CsMgBi in Pmma, No. 51 / ML-HSE06 / estimated E_gap: 0.76 eV
BaFe4B4 in P4_2/n, No. 86 / ML-r2SCAN / Drude plasma energy ħΩ_p: 1.00 eV